Surrogate-model predictions

Task: estimate the surrogate r2SCAN result for vacancy-assisted C on O sites (with V_O), q = -2 in wurtzite ZnO.
Answer: long-range migration barrier 2.78 eV

Task: estimate the surrogate HSE06 result for Sn on Si's site next to interstitial C in α-quartz SiO2 in P3221.
Answer: binding energy (positive if they attract) (Fermi level at the valence band's top) 0.73 eV

Q: What does surrogate HSE06 give for a complex of Ag substituting for C and Ge substituting for Si in 4H-SiC (remark: shallow levels aren't counted)?
A: The E(-1/-2) − E_VBM is 2.22 eV.

Task: estimate the ML-HSE06 result for S_i carrying total charge -2 in Y2O3 (bixbyite).
Answer: migration barrier 1.72 eV

Q: What does surrogate DFT-r2SCAN give for vanadium diffusing interstitially in rhombohedral lithium metatantalate (q = +3)?
A: The migration barrier is 2.08 eV.

Q: What does surrogate HSE06 give for the B_In-P_In pair in crystalline InGaZnO4, with Ga and Zn ordered in rows (remark: shallow levels aren't counted)?
A: The ε(+2/0) − E_V is 2.81 eV.

Task: estimate the surrogate HSE06 result for the Ti_La-Cr_i pair in hexagonal La2O3 in P-3m1 (remark: shallow levels aren't counted).
Answer: E(-1/-2) − E_VBM 4.99 eV

Q: What does ML-HSE06 give for one Ag atom in place of a host Mo atom and Be on the Mo sublattice side by side in bulk 2H-MoS2?
A: The Fermi-level-dependent binding energy at mid-gap is 0.68 eV.

Task: estimate the ML-predicted HSE06 result for a nitrogen interstitial beside a chromium interstitial in antiferrodistortive SrTiO3 (remark: shallow levels aren't counted).
Answer: +6/+5 ionization level above the VBM 0.51 eV

Task: estimate the ML-r2SCAN result for Al_int in the -1 charge state in silicon.
Answer: migration enthalpy 0.86 eV

Q: What does estimated HSE06 give for N at an O site paired with Na replacing a Ge atom in α-quartz GeO2 in P3121?
A: The equilibrium binding energy at the conduction band's bottom is -1.95 eV.

Q: What does ML-predicted HSE06 give for interstitial Au atoms in the +3 charge state in tetragonal ZrO2?
A: The energy barrier for diffusion (excluding formation) is 2.35 eV.

Q: What does estimated HSE06 give for a single Si atom replacing B with a single Lu atom replacing B as its nearest neighbour in cubic BAs?
A: The neutral binding energy is -0.04 eV.

Q: What does ML-predicted DFT-HSE06 give for a complex of interstitial vanadium and Sn on the Al site in AlN?
A: The association energy (Sn_Al (q = 0) + vanadium_i (q = 0) → (Sn_Al–vanadium_i) (q = 0), positive = bound) is 1.64 eV.

Task: estimate the ML-HSE06 result for the 1NN complex of Te on the C sublattice with N on the C sublattice in C in Fd-3m (remark: shallow levels aren't counted).
Answer: transition level above valence band (+3/+2) 0.42 eV

Task: estimate the ML-HSE06 result for a complex of a single C interstitial and a vacant Al site at nearest-neighbour separation in rhombohedral LaAlO3 (remark: shallow levels aren't counted).
Answer: +1/-1 ionization level above the VBM 3.19 eV